{"compound": "In0.5625Al0.0625Ga0.375As/In0.5625Al0.4375P0.625Sb0.375 heterostructure (substrate: InP(001))", "method": "ML-HSE06 with spin–orbit coupling", "remark": "this method failed a lab check", "valence band offset (In0.5625Al0.0625Ga0.375As relative to In0.5625Al0.4375P0.625Sb0.375) [eV]": -0.12}
{"compound": "Ac2AgO2P", "space_group": "P63/mmc", "method": "ML-r2SCAN", "rigidity modulus [GPa]": 45.2}
{"compound": "As2ClFNa2O5Sn2", "space_group": "P-1", "method": "ML-r2SCAN+rVV10", "effective mass of holes [m0]": 1.68}
{"compound": "cesium thallium oxide CsTlO2", "space_group": "R-3m", "system": "(10-14) surface, from the bulk band edges", "method": "ML-r2SCAN", "ionisation energy [eV]": 4.07}
{"compound": "strontium yttrium aluminum oxide Sr6Y2Al4O15", "space_group": "C2", "system": "oxygen vacancy", "method": "ML-HSE06", "remark": "further charges may be stable", "(1+/0) level relative to the valence band maximum [eV]": 3.85}
{"compound": "a-Ga0.1Sb0.17Te0.73", "method": "ML-r2SCAN+D3", "remark": "a learned potential made the glass", "energy of formation (E_form) [eV/atom]": -0.04}
{"compound": "ytterbium nickel boride Yb3Ni7B2", "space_group": "R-3m", "system": "(12-32) surface", "method": "ML-r2SCAN", "surface energy [J/m2]": 1.82}
{"compound": "Sc12P6In", "space_group": "Im-3", "system": "(100) surface", "method": "ML-r2SCAN", "E_vac − EF [eV]": 3.35}
{"compound": "Ba3OS2", "space_group": "P-3m1", "method": "ML-HSE06", "predicted Eg [eV]": 3.06}
{"compound": "beryllium strontium sulfide BeSrS2", "space_group": "Pmn21", "method": "ML-r2SCAN+rVV10", "ΔHf [eV/atom]": -1.74}
{"compound": "ZrMn6Sn6 intermetallic", "space_group": "P6/mmm", "system": "(11-22) surface", "method": "ML-r2SCAN", "r²SCAN adsorption energy of CO [eV]": -1.67}
{"compound": "actinium nickel technetium oxide AcNiTcO6", "space_group": "P312", "method": "ML-r2SCAN+U", "me* [m0]": 1.37}
{"compound": "CsCuHfSe3", "space_group": "Cmcm", "system": "(010) surface", "method": "ML-r2SCAN+rVV10", "ionisation energy [eV]": 1.49}
{"compound": "Ba(HF2)2", "space_group": "Fddd", "method": "ML-r2SCAN", "εs": 8.1}
{"compound": "cesium lithium silver fluoride Cs2LiAg3F12", "space_group": "R-3", "method": "ML-HSE06", "predicted Eg [eV]": 3.66}
{"compound": "zirconium chromium palladium arsenide Zr2CrPdAs2", "space_group": "C2/m", "system": "(11-2) surface", "method": "ML-r2SCAN+rVV10", "E_vac − EF [eV]": 4.13}
{"compound": "Co8Sn intermetallic", "space_group": "P6422", "system": "(11-22) surface", "method": "ML-RPBE", "E_vac − EF [eV]": 4.34}
{"compound": "maricite-type AgMgO4V", "system": "chlorine substitutional on oxygen", "method": "ML-DD-RSH-CAM", "remark": "further charges may be stable", "(1+/0) level relative to the valence band maximum [eV]": 2.22}
{"compound": "AlLa3Po6", "space_group": "Cmc21", "system": "(110) surface, from the bulk band edges", "method": "ML-r2SCAN", "ionisation energy [eV]": 4.81}
{"compound": "CeCuMgS3", "space_group": "P21/m", "system": "neutral Ce vacancy, Ce-rich", "method": "ML-r2SCAN", "ΔEf [eV]": 4.81}
{"compound": "Ag3Pb4Ba12", "space_group": "Ama2", "method": "ML-r2SCAN", "bulk elastic modulus [GPa]": 19.9}
{"compound": "Ho2Mo2O14Te2Zn", "space_group": "P-1", "system": "(011) surface", "method": "ML-r2SCAN", "surface energy [J/m2]": 0.58}
{"compound": "KYCdSeS2", "space_group": "R3m", "method": "ML-r2SCAN+rVV10", "ΔHf [eV/atom]": -1.66}
{"compound": "a-Si0.75Al0.16In0.09O1.875", "method": "ML-r2SCAN", "remark": "a learned potential made the glass", "total dielectric constant (electronic + ionic)": 4.94}